PbAlSbO6 (P-31c, No. 163) | ML-r²SCAN | predicted band gap 1.10 eV
TlAg2Hg2RhF12 (P-31c, No. 163) | ML-r²SCAN | effective mass of electrons 0.56 m_e
Ba7Bi2Te4 (P1, No. 1) | ML-r2SCAN+rVV10 | predicted band gap 1.33 eV
CaGe2P2 (P42mc), Ge vacancy | ML-HSE (remark: further charges may be stable) | (+1/0) thermodynamic transition level above the valence band edge 0.12 eV
Ca3PbS6O16 (P2_12_12_1, No. 19), H interstitial (H_i), optimal growth conditions for forming the defect | ML-r2SCAN with HSE06 band edges (remark: further charges may be stable) | formation energy for EF in the middle of the band gap 1.25 eV
SrHfO3/PbHfxTi1−xO3 (x = 0.75) interface, coherently strained to (001)-oriented K0.5Ag0.5Ta0.75Sb0.25O3 | an ML model of a dielectric-dependent hybrid+SOC (remark: this method failed a lab check) | valence band offset Ev(SrHfO3) − Ev(PbHf0.75Ti0.25O3) -1.33 eV
Sc12Sn2GeTe9 (I-42m, No. 121) | ML-HSE | predicted band gap 0.00 eV
β-Ga2O3/β-Al0.25In0.5Ga1.25O3 on β-Al1.25In0.5Ga0.25O3(010) | an ML model of a dielectric-dependent hybrid+SOC (remark: this method failed a lab check) | conduction band offset Ec(β-Al0.25In0.5Ga1.25O3) − Ec(β-Ga2O3) -0.27 eV